# Learned estimates of DFT results for real and hypothetical materials

[ML-DFT-r2SCAN] trigonal Mg16NbV7Sn8 (P-3m1): VLT (10 nm film) = 18.5 %